Crystal; Space group; System; Method; IP [eV]
MoZn₂O₅; Immm, #71; (013) slab, from the bulk band edges; ML-r2SCAN+U; 7.00